A fitted model's guesses for real and hypothetical materials (not calculations).

| formula | symmetry | theory | remark | result |
|---|---|---|---|---|
| β-(Al0.375Ga0.625)2O3–β-(Al0.75In0.25)2O3 heterointerface, coherently strained to (−201)-oriented β-Al0.25Ga1.75O3 | - | an ML model of a dielectric-dependent hybrid+SOC | this method failed a lab check | electron barrier from the first layer into the second 0.37 eV |
| ordered In0.5Ga0.5As(110) surface | P-4m2 | ML-r²SCAN | - | ionization energy 5.10 eV |
| Ca8RhAg2 | P2_1/m | ML-HSE | - | estimated band gap 0.00 eV |
| Sc2HfO(100) surface | Cmmm | ML-r²SCAN | - | adsorption energy of S by r2SCAN -3.88 eV |
| MoN/In2AsP (001) | - | ML-r²SCAN with HSE06 band edges | this method failed a lab check | electron barrier -0.08 eV |
| YNi3Ga2 | P-62m | ML-r²SCAN | - | energy of formation -0.54 eV/atom |
| AlAs–ZnSSe (Se content 81.25%) heterointerface, coherently strained to (110)-oriented Si | - | ML-HSE06+SOC | this method failed a lab check | electron barrier from the first layer into the second 0.14 eV |
| Sc6Ni6As5P10Pt3 | P-3 | ML-r²SCAN | - | plasma frequency 2.47 eV |